Rough figures, taken from calculations and perturbed at random

## hexagonal La2O3 (space group P-3m1), Sr on La's site next to interstitial H
approximate HSE06 hybrid DFT results
(0/2-) CTL below the CBM: 2.01 eV

## rhombohedral LaAlO3 (space group R-3c), F on O's site next to a vacancy of La
approximate HSE06 hybrid DFT results
(-/2-) CTL below the CBM: 4.49 eV

## calcium fluoride (space group Fm-3m, no. 225), Cu_i diffusion, fluorite-type, charge state +1
approximate r2SCAN meta-GGA results
barrier to long-range migration in three dimensions: 1.34 eV

## cadmium telluride, Fe_i diffusion, charge state +1, unpaired electrons: 3
approximate r2SCAN meta-GGA results
remark: The search reached its limit of time before it had tried every likely hop, so a lower path is likelier than usual
barrier to long-range migration in three dimensions: 0.02 eV

## wurtzite GaN (space group P63mc), Ge on Ga's site next to Mg on Ga's site
approximate HSE06 hybrid DFT results
association energy for Ge_Ga^+ + Mg_Ga^- → (Ge_Ga-Mg_Ga)^0 (energy cost of separating the pair): 0.42 eV

## alpha-quartz silica (space group P3221, no. 154), complex of an O vacancy and Zr substituting for Si
approximate HSE06 hybrid DFT results
remark: Zr_Si–v_O(+2) may not be converged
(2+/0) CTL above the VBM: 3.34 eV

## magnesium oxide, Co_i diffusion, charge state +1, unpaired electrons: 2
approximate HSE06 hybrid DFT results
barrier to long-range migration in three dimensions: 0.08 eV

## HfZrO4 (space group Pc), Be migration by the interstitial mechanism, ordered ferroelectric, charge +2
approximate r2SCAN meta-GGA results
migration energy barrier along the [1 0 0] direction: 1.01 eV